Estimates, from a fitted model

For each compound: ML-estimated electronic dielectric constant; ML-estimated atomic volume [Å³/atom]; ML-estimated band gap [eV]
HgFe0.2Cr1.8S4 | 9 19.18 1.22
C2/c MnCd2O4 | 5.9 11.91 1.58
CuY2Te4 | 10 29.7 0.55
Ti4Mg3SrO12 | 4.9 10.46 3.44
EuAsSe3 | 10 25.7 1.05
C0.93In0.07N | 3.2 13.71 4.03